These calculated values have been blurred a little, so none is exact

Task: estimate the approximate HSE06 result for a nearest-neighbor pair of a Si_Ga substitution and Li on the Ga site in β-Ga2O3 (C2/m).
Answer: 0/-1 ionization level above the VBM 1.08 eV

Task: estimate the approximate HSE06 result for an empty Hf lattice site in the first coordination shell of the W-on-Hf substitution in HfZrO4 (Pc) (an ordered alloy) (remark: W_Hf–v_Hf(-4) may not be converged; W_Hf–v_Hf(-5) may not be converged; W_Hf–v_Hf can rearrange into a lower defect; a level of W_Hf–v_Hf may be missing).
Answer: E(-4/-5) − E_VBM 5.51 eV

Task: estimate the approximate HSE06 result for one As atom in place of a host Te atom immediately neighbouring P substituting for Te in zinc-blende CdTe (remark: a lower state of As_Te–P_Te(+1) may be missing; the host may rearrange around P_Te(+1)).
Answer: charge-conserving binding energy for As_Te(0) + P_Te(+1) → As_Te–P_Te(+1) 0.42 eV

Q: What does approximate HSE06 give for a complex of As on the Si site and a H interstitial in zinc-blende SiGe (F-43m) (an ordered alloy) (remark: As_Si–H_i can rearrange into a lower defect)?
A: The Fermi-level-dependent binding energy at the valence band's top is -0.15 eV.

Q: What does approximate HSE06 give for P on Si's site next to a vacancy of O in hafnon (HfSiO4)?
A: The ε(+1/-1) referenced to the valence band edge is 5.78 eV.

Task: estimate the approximate HSE06 result for substitutional F on the O sublattice paired with Zn replacing a Sn atom in tetragonal rutile SnO2.
Answer: thermodynamic 0/-1 level above the valence band 0.85 eV

Q: What does approximate HSE06 give for the nearest-neighbour pair of Nb at a site normally held by Hf and one O atom in an interstitial position in monoclinic HfO2 (remark: the host may rearrange around Nb_Hf–O_i(-3))?
A: The fixed-charge binding energy for Nb_Hf(-1) + O_i(-2) → Nb_Hf–O_i(-3) is -0.15 eV.

Task: estimate the approximate r2SCAN result for Fe_Al–V_Al pair, q = -3 in α-Al2O3 (unpaired electrons: 5) (remark: 1 of the search's elastic bands or relaxations gave no result, which could hide a lower path).
Answer: energy barrier for diffusion (excluding formation) (in all three dimensions) 2.2 eV

Task: estimate the approximate HSE06 result for tellurium at an arsenic site beside a sulfur atom occupying an arsenic site in CuAu-I ordered InGaAs2 (P-4m2) (an ordered alloy).
Answer: binding energy for S_As(+1) + Te_As(+1) → S_As–Te_As(+2) -0.86 eV

Task: estimate the approximate HSE06 result for a nearest-neighbor pair of Hf at a Si site and C replacing a Si atom in β-Si3N4 (remark: some electrons of C_Si–Hf_Si(-4) may be the host's own; C_Si–Hf_Si(-4) may not be converged).
Answer: location of ε(-3/-4) above the valence band edge 5.26 eV

Q: What does approximate HSE06 give for a vacancy of O next to a vacancy of O in bixbyite Sc2O3?
A: The transition level above valence band (+1/0) is 4.82 eV.

Q: What does approximate r2SCAN give for Zn interstitial [+2] in wurtzite AlN?
A: The migration barrier (within the (0 0 1) plane) is 0.47 eV.

Task: estimate the approximate HSE06 result for a vacant O site beside P in place of one Si atom in α-quartz SiO2.
Answer: binding energy, neutral complex from neutral partners 1.55 eV

Q: What does approximate HSE06 give for the first-neighbour pair formed by substitutional Pd on the Si site and an interstitial H atom in silicon?
A: The binding energy (positive if they attract) (Pd_Si(0) + H_i(+1) → Pd_Si–H_i(+1)) is 1.39 eV.

Task: estimate the approximate HSE06 result for the oxygen vacancy paired with the oxygen vacancy in rhombohedral perovskite LaAlO3.
Answer: ε(+4/+2) above the valence band maximum 3.4 eV

Task: estimate the approximate r2SCAN result for Al on the B site paired with a B vacancy, q = -3 in BAs (zinc-blende) (remark: The r2SCAN search in 216 sites also met a path whose top is at only about 3.4 eV).
Answer: kinetic barrier to long-range diffusion (in all three dimensions) 3.44 eV

Q: What does approximate HSE06 give for an extra F atom between lattice sites adjacent to Ge at a site normally held by Zr in monoclinic ZrO2 (remark: Ge_Zr–F_i can rearrange into a lower defect; F_i can rearrange into a lower defect)?
A: The binding energy (positive if they attract) (Ge_Zr(-2) + F_i(-1) → Ge_Zr–F_i(-3)) is 0.29 eV.

Task: estimate the approximate r2SCAN result for interstitial F atoms in Ni (Fm-3m) (fcc).
Answer: migration barrier (in all three dimensions) 1.22 eV

Task: estimate the approximate HSE06 result for Mg replacing a Ti atom next to a Mg atom occupying a Ti site in tetragonal SrTiO3 (remark: sensitive to the host's soft mode; the perfect host can distort, which the reference lacks; the host may rearrange around Mg_Ti–Mg_Ti(0); the host may rearrange around Mg_Ti(0)).
Answer: binding energy of the neutral pair -0.18 eV

Q: What does approximate HSE06 give for Ta migration by the interstitial mechanism in GeO2 (P3121) (α-quartz, charge +2, unpaired electrons: 1) (remark: In r2SCAN a form with the displaced host atom further from the guest, or the host further rearranged, lies up to 0.3 eV below the lowest compact form)?
A: The diffusion barrier (along [0 0 1]) is 1.28 eV.

Q: What does approximate HSE06 give for a vacancy left by a missing In atom directly beside Si on the Ga sublattice in crystalline InGaZnO4, with Ga and Zn ordered in rows (remark: Si_Ga–v_In can rearrange into a lower defect)?
A: The energy of the -1/-2 transition below the conduction band bottom is 1.49 eV.

Q: What does approximate HSE06 give for the Cu_Zn-N_O pair in wurtzite ZnO?
A: The binding energy of the pair in charge state +2 is 1.68 eV.

Task: estimate the approximate HSE06 result for B on Ga's site next to Te on As's site in zinc-blende GaAs (F-43m).
Answer: fixed-charge binding energy (q = +1) -0.32 eV

Task: estimate the approximate HSE06 result for N on P's site next to a vacancy of Ga in zinc-blende GaP (F-43m) (remark: N_P–v_Ga(+1) can rearrange into a lower defect; the host may rearrange around N_P–v_Ga(+1); N_P–v_Ga can rearrange into a lower defect; at or just beyond a band edge in HSE06).
Answer: energy of the +1/0 transition below the conduction band bottom 2.4 eV

Q: What does approximate r2SCAN give for Sb hopping via vacancies in SiC (F-43m) (3C, on Si's site, paired with a vacancy of Si, charge +1, unpaired electrons: 2)?
A: The migration barrier (in all three dimensions) is 5.66 eV.

Task: estimate the approximate r2SCAN result for the Si interstitial, q = 0 in hexagonal La2O3.
Answer: migration enthalpy (within the (0 0 1) plane) 1.06 eV

Task: estimate the approximate HSE06 result for interstitial Al atoms [+1] in Ge (Fd-3m) (diamond-cubic).
Answer: migration energy (in all three dimensions) 0.92 eV

Q: What does approximate HSE06 give for Be atom at an interstitial site in charge state +2 in In2O3 (bixbyite)?
A: The long-range migration barrier (in all three dimensions) is 2.32 eV.

Task: estimate the approximate HSE06 result for a nearest-neighbor pair of substitutional Si on the Ga sublattice and a C atom occupying a N site in wurtzite GaN.
Answer: binding energy of the +1 complex -0.23 eV

Q: What does approximate r2SCAN give for mobile interstitial F carrying total charge -1 in bulk 2H-WS2 (remark: r2SCAN's barrier changed by -0.12 eV from the smaller supercell to the larger, so it may not be converged in the cell's size)?
A: The migration barrier (within the (0 0 1) plane) is 0.97 eV.

Q: What does approximate r2SCAN give for interstitial calcium diffusion in BeO (P63mc) (wurtzite, charge +2) (remark: r2SCAN's barrier changed by +0.30 eV from the smaller supercell to the larger, so it may not be converged in the cell's size)?
A: The migration barrier (within the (0 0 1) plane) is 1.7 eV.

Task: estimate the approximate r2SCAN result for Re on Ti moving with a neighbouring V_Ti in TiC (rock-salt) (remark: The search reached its limit of time before it had tried every likely hop, so a lower path is likelier than usual; The C atoms round a vacancy of Ti can bond to each other in many ways, of which a search meets only some).
Answer: migration enthalpy (in all three dimensions) 4.09 eV